trigonal Ca2GeS3 (space group No. 164) by ML-hybrid DFT (HSE06) -> predicted bandgap energy 2.45 eV
Fr2LiGaF6 (space group P-3m1) by ML-hybrid DFT (HSE06) -> predicted bandgap energy 8.30 eV